Rough figures, taken from calculations and perturbed at random.

Here the energy barrier for three-dimensional migration for interstitial tin diffusion in ordered Si0.5Ge0.5 (F-43m, cubic, ordered zinc-blende, q=0) is given by approximate HSE06 as 1.24 eV.
The approximate r2SCAN number for the segregation energy relative to bulk silicon of the Li interstitial at the interface between Ge and the Si(001) substrate (0.84 × 10¹⁴ atoms per square centimeter) is 0.0 eV.
The approximate HSE06 value of the metastable (-/0) defect level above the top of the valence band for a pair made of a gallium substitutional on aluminum and a germanium substitutional on aluminum (Ga_Al–Ge_Al) in wurtzite AlN (P6_3mc, hexagonal) is about 4.6 eV.
The approximate r2SCAN+rVV10 with HSE06 band edges data give the conduction-band offset (top layer minus the bottom layer) for the 2D heterostructure SnS/PtTe2 as about 0.88 eV.
The value we adopt for the approximate r2SCAN free energy of grain boundary segregation of Zn in Ir at 900 K is about -0.10 eV.
With exchange and correlation described by approximate r2SCAN+rVV10 with HSE06 band edges, the valence-band offset (film minus the substrate) for the orthorhombic ScAlN2(110) [wurtzite (10-10)]/trigonal SiO2(01-11) heterojunction is 3.3 eV.
The approximate r2SCAN value of the metastable (0/+) defect level above the top of the valence band for a pair made of a magnesium substitutional on silicon and the nitrogen vacancy (Mg_Si–V_N) in beta-Si3N4 (P6_3/m, hexagonal) is 1.1 eV.
For sample 21 of the contact of amorphous Ti0.50Si0.50 on silicon with Si replaced by Se at plane 2, site 1 (4 Si neighbours), approximate r2SCAN (Ansatz, unrelaxed) gives the change in n-type Schottky barrier height as -0.59 eV.
At the approximate HSE06 level, the segregation energy relative to bulk germanium for Sn in place of Ge or Si at the interface of Ge on Si(111) (1.95×10¹⁴ per cm²) is about -0.11 eV.
Property: upper-bound estimate of the three-dimensional migration energy barrier; system: interstitial hafnium diffusion in WSe2 (P6_3/mmc, hexagonal, bulk 2H, q=+2, unpaired electrons: 2) (remark: r2SCAN's barrier changed by -0.15 eV from the smaller supercell to the larger, so it may not be converged in the cell's size); approximate r2SCAN value: 3.66 eV.
Using approximate HSE06, we find that the conduction-band offset (GaP minus Si) for the interface between the GaP film and the Si(001) substrate is about 0.4 eV.
Estimated metastable (4+/5+) defect level below the bottom of the conduction band for C on O's site next to Ga on Hf's site in HfZrO4 (Pc, an ordered alloy) (remark: the host may rearrange around C_O–Ga_Hf(+5); C_O–Ga_Hf(+5) may not be converged) (approximate HSE06): about 2.35 eV.
Going by approximate r2SCAN with HSE06 band edges, the n-type barrier height for W2B on Ge(111) (remark: this method failed its lab check) should be about 0.6 eV.
Evaluating the work of separation (WoS) for cubic V(110) on a rhombohedral Ca2Pt3O8(0001) substrate (remark: this method failed a lab check: work of separation) with approximate r2SCAN+rVV10 gives 7.27 J m-2.
Approximate r2SCAN energy change on moving the impurity from the interior of GaAs to the interior of In0.25Ga0.75As for substitutional Sc on the Ga or In site at the In0.25Ga0.75As/GaAs(001) heterointerface (1.56 × 10¹⁴ atoms per square centimeter): -0.4 eV.
Estimated minimum segregation energy for Si in Rh at 700 K (approximate r2SCAN): -0.58 eV.
For O vacancy in HfSiO4 (I41/amd), the metastable (-/0) defect level below the bottom of the conduction band at the approximate HSE06 level of theory is about 1.23 eV.
The table lists the approximate r2SCAN+rVV10 with HSE06 band edges valence-band offset (bottom layer minus the top layer) for the 2D heterostructure MoTeS/WS2 (remark: this method failed a lab check: barrier for holes) as 0.40 eV.
